Surrogate-model predictions

Q: What does estimated r2SCAN+rVV10 give for hexagonal Ti₂AlC (0001)/tetragonal CoPt (101)?
A: The interfacial work of separation is 5.23 J/m².

Q: What does estimated r2SCAN+rVV10 give for rhombohedral Bi₃Se₄ (0001)/B2 VTc (110)?
A: The interfacial work of separation is 2.58 J/m².

Task: estimate the estimated r2SCAN+rVV10 result for Fm-3m Pd(110) on P-6m2 NbN(10-12).
Answer: interfacial work of separation 4.88 J/m²

Task: estimate the estimated r2SCAN+rVV10 result for fluorite-type nickel disilicide (111)/Heusler Co₂FeSi (111).
Answer: interfacial work of separation 4.68 J/m²

Task: estimate the estimated r2SCAN+rVV10 result for cubic iridium (100)/rock-salt indium monotelluride (111).
Answer: interfacial work of separation 2.79 J/m²

Task: estimate the estimated r2SCAN+rVV10 result for CsCl-type NdCd (100)/orthorhombic phosphorus (010) (remark: this method failed a lab check: work of separation).
Answer: interfacial work of separation 2.22 J/m²

Q: What does estimated r2SCAN+rVV10 give for cubic yttrium monoselenide (100)/orthorhombic BaPd (010)?
A: The interfacial work of separation is 0.59 J/m².

Task: estimate the estimated r2SCAN+rVV10 result for the aluminum (111)/antimony trioxide (100) (valentinite structure) interface (remark: this method failed a lab check: a work of adhesion's change between two substrates).
Answer: interfacial work of separation 0.27 J/m²